Machine-learning estimates, not calculations

ML-predicted r2SCAN+rVV10 predicts that the ZrW2 (111) (Fd-3m)/La4Ti3O12 (0001) (R-3) interface (remark: this method failed a lab check: work of separation) has a work of separation of 2.58 J/m^2.
ML-predicted r2SCAN+rVV10 predicts that the Ti (0001) (P6_3/mmc)/LiCoO2 (0001) (R-3m) interface (remark: this method failed a lab check: work of separation) has a work of separation of 2.15 J/m^2.
ML-predicted r2SCAN+rVV10 predicts that the TiAl (101) (P4/mmm)/Ti (0001) (P6_3/mmc) interface has a work of separation of 4.38 J/m^2.
ML-predicted r2SCAN+rVV10 predicts that the VTc (111) (Pm-3m)/ScGe (001) (Cmcm) interface has a work of separation of 3.72 J/m^2.
ML-predicted r2SCAN+rVV10 gives the LaH2 (110) (Fm-3m)/BaPdS2 (010) (Cmcm) interface (remark: this method failed a lab check: work of separation) a work of separation of 1.42 J/m^2.
ML-predicted r2SCAN+rVV10 predicts that the NbIr3 (111) (Pm-3m)/FeP2 (010) (Pnnm) interface (remark: this method failed a lab check: work of separation) has a work of separation of 4.25 J/m^2.
ML-predicted r2SCAN+rVV10 predicts that P63mc Ru7B3(0001) on Cmcm La3TaO7(110) (remark: this method failed a lab check: work of separation) has a work of separation of 2.24 J/m^2.
ML-predicted r2SCAN+rVV10 gives the Rh (001)/Sr-terminated SrVO3 (001) interface (remark: this method has passed no lab check, and failed one on pairs that react) a work of separation of 1.43 J/m^2.
ML-predicted r2SCAN+rVV10 gives P63/mmc PtSb(10-11) on P63/mmc NiAs(10-10) a work of separation of 1.46 J/m^2.
ML-predicted r2SCAN+rVV10 gives Im-3m Nb(111) on R-3m Bi(01-15) a work of separation of 2.65 J/m^2.
ML-predicted r2SCAN+rVV10 predicts that the CuZn (110)/MoSi2 (101) interface (remark: this method has passed no lab check, and failed one on pairs that react) has a work of separation of 2.96 J/m^2.
ML-predicted r2SCAN+rVV10 predicts that the Nb2AlC (0001) (P6_3/mmc)/YbPd (111) (Pm-3m) interface has a work of separation of 3.58 J/m^2.